Estimated by a model fitted to DFT

Fm-3m HfB12(100) on C2/m Y2Si2O7(110) | ML-estimated r2SCAN+rVV10 (remark: this method failed a lab check: work of separation) | work of interfacial separation 1.41 J m-2
Fm-3m Pt(100) on Pm-3m SmRh(100) | ML-estimated r2SCAN+rVV10 | work of interfacial separation 4.61 J m-2
R-3m LiPb(11-20) on P2/c MgWO4(110) | ML-estimated r2SCAN+rVV10 (remark: this method failed a lab check: work of separation) | work of interfacial separation 0.75 J m-2
gold(100) [Fm-3m]/ScAl3N4(010) [Cm] [wurtzite (11-20)] interface | ML-estimated r2SCAN+rVV10 (remark: this method failed a lab check: work of separation) | work of interfacial separation 1.51 J m-2